formula; space group; functional; predicted bandgap [eV]
monoclinic barium strontium tungsten oxide Ba₂SrWO₆; #12; ML-G0W0 with spin-orbit coupling; 4.8
GaSiO3(OH); P21/c; ML-HSE; 6.4
triclinic Zr₃₂Cu₁₅Ga₂O₆₄P₁₅; #1; ML-HSE; 1.4
orthorhombic HfSb₂Se₆; #43; ML-HSE; 0.8